formula  symmetry  method  remark  result
(11-1) ZrO2 surface  C2/m, No. 12  ML-r²SCAN  -  surface energy γ 0.89 J/m²
Hg0.6875Zn0.3125Se/In0.1875Al0.0625Ga0.75As0.5Sb0.5 on In0.375Al0.625As(001)  -  ML-HSE06 + SOC  this method failed a lab check  conduction band offset ΔE_c (positive if lower in Hg0.6875Zn0.3125Se) 1.01 eV